Surrogate-model predictions

| Crystal | Functional | Remark | Ideal work of separation [J/m²] |
|---|---|---|---|
| Cr5B3(001)/CaZnF4(001) interface | ML-predicted r²SCAN+rVV10 | this method failed a lab check: work of separation | 1.7 |
| VB2(10-12)/SrHBr(001) interface | ML-predicted r²SCAN+rVV10 | this method failed a lab check: work of separation | 0.6 |
| Pm-3m YbPd(110) on I4/mmm In(001) | ML-predicted r²SCAN+rVV10 | - | 1.9 |
| NbB(010)/TaB2(0001) interface | ML-predicted r²SCAN+rVV10 | - | 5.1 |
| MgBr2(0001)/Bi2Te2Se(0001) interface | ML-predicted r²SCAN+rVV10 | - | 0.2 |
| RuAl(110)/BaO-terminated BaTiO3(001) interface | ML-predicted r²SCAN+rVV10 | this method failed a lab check: a work of adhesion's change between two substrates | 0.8 |
| HfSe2(0001)/Y2Si2O7(110) interface | ML-predicted r²SCAN+rVV10 | - | 0.4 |
| Cu3Au(111)/Mo2N(001) interface | ML-predicted r²SCAN+rVV10 | this method has passed no lab check, and failed one on pairs that react | 2.9 |
| Mg(0001)/Ca-terminated CaTiO3(010) interface | ML-predicted r²SCAN+rVV10 | this method failed a lab check: a work of adhesion's change between two substrates | 0.7 |
| hexagonal CdS(11-20)/La2O2S(0001) interface | ML-predicted r²SCAN+rVV10 | - | 0.5 |
| PtF4(010)/KF(100) interface | ML-predicted r²SCAN+rVV10 | - | 0.3 |
| C2/c ZnSiO3(100) on R-3 CaSnO3(0001) | ML-predicted r²SCAN+rVV10 | - | 1.7 |
| FeRh(111)/IrO2(100) interface | ML-predicted r²SCAN+rVV10 | - | 4.1 |
| Im-3m K(110) on Pnnm NiSb2(101) | ML-predicted r²SCAN+rVV10 | - | 1.1 |
| AlP(100)/Ba2HfS4(001) interface | ML-predicted r²SCAN+rVV10 | - | 0.8 |
| KNO3(11-20)/ZnCN2(110) interface | ML-predicted r²SCAN+rVV10 | - | 0.4 |